Surrogate-model predictions for real and hypothetical materials (not simulated directly).

crystal & space group & case & theory & remark & result \\
\hline
AlNbO4 & I-4 & Nb on Al's site, in the growth that favours it most & ML-r2SCAN with HSE06 band edges & further charges may be stable & formation energy with Fermi level in mid gap 1.38 eV \\
Rb$_{4}$FeIrO$_{6}$ & P6$_{3}$mc, no. 186 & - & ML-r2SCAN+U & - & hole mass 18.6 m_e \\
Li3In6GeP3Se7 & I-4m2 & Li on In's site & ML-r2SCAN+rVV10 with HSE06 band edges & further charges may be stable & transition level above valence band (+1/0) 0.15 eV \\
BAlS$_{3}$ & C2/m, no. 12 & aluminum-site vacancy (VAl), in the growth environment that most promotes this defect & ML-r2SCAN with HSE06 band edges & further charges may be stable & formation energy with Fermi level in mid gap 1.35 eV \\
TaMo6 & R-3m & (02-21) surface & ML-r2SCAN meta-GGA & - & surface energy 3.32 J/m² \\
Sc2WO6 & P42/mnm & Sr on O's site, in the growth that favours it most & ML-r2SCAN with HSE06 band edges & further charges may be stable & formation energy with Fermi level in mid gap 2.48 eV \\
Y$_{2}$Rh$_{3}$AuHg$_{2}$ & P$\bar{4}$m2, no. 115 & (100) surface plane & ML-r2SCAN+rVV10 & - & surface energy 1.51 J/m² \\
BaNa$_{2}$O$_{2}$ & I4$_{1}$/amd, no. 141 & (100) surface plane & ML-r2SCAN+rVV10 & - & ionization potential 3.01 eV \\
Zn4BeS5 & I-4 & S on Zn's site & ML-DD-RSH-CAM & further charges may be stable & transition level above valence band (+1/0) 1.14 eV \\
amorphous As30Sb17Mg17Se36 & - & - & ML-r2SCAN+rVV10 & a learned potential made the glass & formation energy -0.38 eV/atom \\
La$_{4}$N$_{2}$Se$_{3}$ & Pnma, no. 62 & temperature: 300 K & ML-r2SCAN+rVV10 & - & isotopically pure lattice thermal conductivity 1.83 W/(m K) \\
hexagonal TaS$_{2}$(0001) deposited on orthorhombic TiSi(210) & - & - & ML-r2SCAN+rVV10 & this method failed a lab check & work of separation 1.24 J/m² \\